This document contains no calculations or measurements, only machine-learned estimates of what each named method would give. Some random noise has been added.

For the neutral-interstitial binding energy for a vacant site bordered by four C in substitutional positions in Ge (Fd-3m) with an interstitial vanadium atom attached, the ML-estimated HSE06 value is 4.74 eV.
If you need the defect-pair binding energy for a pair of adjacent defects in Ge (Fd-3m) comprising Ga occupying one Ge site and Sn on the Ge sublattice (remark: all defects neutral), ML-estimated HSE06 gives 0.2 eV.
The short answer is that the ML-estimated HSE06 interstitial binding energy (relative to the existing neutral cluster and a distant neutral interstitial, positive if bound) for an extra Cl atom between lattice sites added to a complex of one vacancy and four C on adjoining lattice sites in Ge is 3.4 eV.
The table lists the ML-estimated HSE06 pairwise binding energy for Mg on the Ge sublattice and an extra H atom between lattice sites in adjacent positions in the Ge lattice (remark: all defects neutral) as 1.95 eV.
The ML-estimated HSE06 number for the neutral-pair binding energy of the S-on-Si substitution next to one Sc atom in an interstitial position in silicon is 1.28 eV.
The pair binding energy (energy of the isolated neutral defects minus that of the neutral pair) for a substitutional Ti atom directly beside the Mn-on-Si substitution in Si (Fd-3m), according to ML-estimated HSE06, is 1.2 eV.
ML-estimated HSE06 puts the pair binding energy for the first-neighbour pair formed by substitutional F and substitutional Zn on the Si site in Si (Fd-3m) (remark: all defects neutral) at about 1.7 eV.
With exchange and correlation described by ML-estimated HSE06, the neutral-pair binding energy for the nearest-neighbour configuration of substitutional H on the Si site and one Sc atom in an interstitial position in Si is 3.1 eV.
The ML-estimated HSE06 binding energy for the nearest-neighbour configuration of a single La atom replacing Si and one Nb atom in an interstitial position in SiGe (F-43m) (remark: all defects neutral) is 1.9 eV.
The ML-estimated HSE06 functional places the pair dissociation energy (energy needed to split the neutral pair into isolated neutral defects) for an interstitial Ta atom in the first coordination shell of the Pd_i defect in SiGe, ordered as zinc blende (the real alloy is random) at 1.3 eV.
With ML-estimated HSE06, the sequential binding energy (energy with which the preformed neutral cluster holds one further neutral interstitial) for one Ag atom in an interstitial position attached to the vacancy-dopant cluster Mg2V in silicon is 3.0 eV.
Checked the ML-estimated HSE06 interstitial trapping energy for the Cl interstitial trapped by a single SV defect in silicon (remark: all defects neutral) and got about 4.3 eV.
For the B_Si substitutional defect in the first coordination shell of S on a host lattice site in silicon, the defect binding energy (pair and separate parts all uncharged, positive means bound) expected from ML-estimated HSE06 is 1.3 eV.
Turning to B at an interstitial site trapped by a vacancy whose nearest neighbours include one S in Si (Fd-3m), the ML-estimated HSE06 interstitial trapping energy (energy before capture minus energy after, neutral charge states throughout) amounts to 5.3 eV.
If you need the sequential binding energy (energy with which the preformed neutral cluster holds one further neutral interstitial) for germanium containing the Al interstitial attached to the vacancy-centred Bi2V cluster, ML-estimated HSE06 gives 3.56 eV.
The ML-estimated HSE06 number for the incremental interstitial binding energy of interstitial Mo trapped by the vacancy-centred TeV cluster in Si (Fd-3m) (remark: all defects neutral) is 3.25 eV.
Density functional theory with ML-estimated HSE06 puts the defect-pair binding energy for the first-neighbour pair formed by the In_Ge substitutional defect and O on the Ge sublattice in SiGe, ordered as zinc blende (the real alloy is random) (remark: all defects neutral) at 1.4 eV.
The ML-estimated HSE06 result for the neutral-pair binding energy (positive when the pair is more stable than its separate neutral parts) of the S_Si substitutional defect and Mg on the Si sublattice side by side in silicon is 3.15 eV.
